# A fitted model's guesses for materials that may not exist

With ML-r²SCAN, we obtain for the (001) surface of LaPd₄Al (P4/mmm, no. 123) a work function Φ of 2.55 eV.
With ML-r²SCAN, we obtain for a stack with a mixed oxide of silver (50%) and niobium (50%) between amorphous SiO₂ and amorphous HfO₂ (remark: a learned potential made the glass; this method failed a lab check; the HfO2 is largely crystalline) a ΔVt of -0.636 V.
With ML-r²SCAN, we obtain for Mg3Ti6V10C17 (I4/m) an estimated electronic band gap of 0.00 eV.
With ML-r²SCAN, we obtain for Sr₃Sc₂O₆ (I4/mmm, no. 139) a high-frequency relative permittivity of 3.81.
With ML-r²SCAN, we obtain for a film of Ti₅Ge₃ on ZnS(110) an interfacial energy σ of 0.17 J/m^2.
With ML-r²SCAN, we obtain for Pd5P3 (I4/mcm) a mean linear CTE at 300 K of 13.1 ×10⁻⁶ K⁻¹.
Calculations on glassy SiSrAlOx (Si:Sr:Al = 82:10:8) with ML-r²SCAN (remark: a learned potential made the glass) yield a static k value of 5.06.
Calculations on Ga0.6875Al0.3125As0.8125Sb0.1875/In0.8125Al0.1875As on In0.75Al0.25As(001) with ML-HSE06 + spin-orbit coupling (remark: this method failed a lab check) yield an Ev(Ga₀.₆₈₇₅Al₀.₃₁₂₅As₀.₈₁₂₅Sb₀.₁₈₇₅) - Ev(In₀.₈₁₂₅Al₀.₁₈₇₅As) of 0.29 eV.
Calculations on Co on Ga's site in Ga4As3P (P-43m) with ML-HSE06 (remark: further charges may be stable) yield a (0/1-) defect level above the top of the valence band of 0.05 eV.
Calculations on YMgBiS₄ (I4/mmm, no. 139) with ML-r²SCAN+rVV10 yield a hole effective mass mp* of 0.50 m_0.
Calculations on InAs0.5Sb0.5/InP0.375Sb0.625 on InP(110) with ML-HSE06 + spin-orbit coupling (remark: this method failed a lab check) yield an Ec(InP₀.₃₇₅Sb₀.₆₂₅) - Ec(InAs₀.₅Sb₀.₅) of 0.13 eV.
Calculations on the (101) surface of MoPt₃Ge₄ (Pnma, no. 62) with ML-r²SCAN yield a work function Φ of 4.85 eV.
Calculations on amorphous Sb53S47 with ML-r²SCAN with HSE06's shift (remark: a learned potential made the glass; this method failed a lab check) yield an estimated optical band gap (Tauc) of 0.91 eV.
With ML-r²SCAN+rVV10, we obtain for the ReNi₂Cl₆ homobilayer (remark: this method failed a lab check) a reversible work of separation per unit interface area of 0.230 J/m^2.
Calculations on hydrogen at an interstitial site (Hᵢ) in Hg₃TeS₂ (Cc, no. 9) with an ML model of the study of a defect (r²SCAN+rVV10, against HSE06's band edges) (remark: further charges may be stable) yield an E_form (mid-gap Fermi level, growth conditions favoring the defect) of 0.58 eV.
Calculations on the (012) surface of CsTlTiO3 (Cmcm) (from the bulk band edges) with ML-HSE06 yield a VBM depth below vacuum of 5.39 eV.
With ML-r²SCAN+rVV10, we obtain for B1 MgO(100)/scheelite-type SrZnF₄(001) (remark: this method failed a lab check) a work of separation (WoS) of 0.85 J/m^2.
Calculations on the (010) surface of cation-ordered wurtzite Zn₃WN₄ (from the bulk band edges) with ML-r²SCAN yield a VBM depth below vacuum of 5.75 eV.
With ML-r²SCAN with HSE06 band edges, we obtain for a substitutional lanthanum impurity at the mercury site (La_{Hg}) in MgHgZn₂S₄ (I4̄2m, no. 121) (at the defect's most favorable μ limit) (remark: further charges may be stable) a formation energy with the Fermi level at midgap of 1.39 eV.
Calculations on a film of ZrNi₂Si₂ on Si(111), with W segregation with ML-r²SCAN with HSE06 band edges (remark: this method failed a lab check) yield a Schottky barrier Φn of 0.48 eV.
With ML-r²SCAN+U, we obtain for the (101̄1) surface of CuNb₃O₆ (R3̄, no. 148) a γ_surf of 0.77 J/m^2.
Calculations on BaEuSrSb2 (Cmc21) with ML-r²SCAN+rVV10 yield a plasma frequency of 0.27 eV.
With ML-PBE0, we obtain for CaHfSiO₅ (C2, no. 5) a heat of formation of -3.34 eV atom⁻¹.
Calculations on a film of ScPt on ZnO(101̄0) with ML-r²SCAN yield an interfacial energy σ of -2.80 J/m^2.
With ML-r²SCAN, we obtain for the (101̄3) surface of LaCuSi (P6₃/mmc, no. 194) a γ_surf of 1.21 J/m^2.
With ML-r²SCAN+U, we obtain for NaCeMnWO₆ (R3m, no. 160) a hole effective mass mp* of 11.6 m_0.
With ML-LDA, we obtain for CuCs (P6₃/mmc, no. 194) an estimated electronic band gap of 0.00 eV.
With ML-r²SCAN+rVV10 with HSE06 band edges, we obtain for P-3m1 BaMg2Bi2(10-11) on Fd-3m Si(110), fit 4 an Ev(BaMg₂Bi₂) - Ev(Si) of 0.46 eV.
Calculations on Zr₁₀UMn₂Zn₂Cu₆ (P6₃/mcm, no. 193) with ML-r²SCAN, quasi-harmonic to first order yield an average linear CTE at 300 K (r2SCAN) of 10.4 ×10⁻⁶ K⁻¹.
With ML-r²SCAN, we obtain for the (11-21) surface of LaRu3As2 (P6/mmm) a work function Φ of 4.08 eV.
With ML-r²SCAN, we obtain for MgBr (R3̄m, no. 166) an electronic part of the relative permittivity at the r²SCAN level of 4.14.
With ML-G0W0 with spin-orbit coupling, we obtain for V₃Ni₅Sb₅ (C2, no. 5) an estimated electronic band gap of 0.51 eV.